Approximate values from a learned model (not calculations).

* K8NbPbAs5 (C2/c, no. 15): ML-r²SCAN+rVV10 (remark: without LO-TO splitting) top zone-centre optical mode 280 1/cm
* Cu3Au(111) on VC(110) (rock salt structure): ML-r²SCAN+rVV10 (remark: this method failed a lab check) ideal work of separation 3.28 J m⁻²